Predictions of a model fitted to DFT

crystal & symmetry & theory & ε_inf \\
\hline
monoclinic TlMnF4·H2O & C2/c & ML-r2SCAN+U and HSE06 & 2.72 \\